compound, symmetry, theory, result
triclinic ZrTa2MoRu2O15, #2, "ML-r2SCAN+rVV10, averaged at 300 K", mean hole mass 5 mₑ
Mg2Ge3O10, P-1, ML-r2SCAN meta-GGA, hole mass 8 m_e
C11H10Cu2Br2N2S, P-1, ML-r2SCAN+rVV10, hole mass 9 m_e
monoclinic Ag2In2TeS3, #5, ML-r2SCAN+rVV10, hole mass 0.7 m_e